Within ML-DFT (r2SCAN), HfNbZn4 (space group F-43m) is found to have a magnetic moment per atom of 0.009 μB/atom. Li2Ta2C3 (space group Pmma) was studied in ML-DFT (LDA), where its magnetic moment per atom equals 0.000 μB/atom.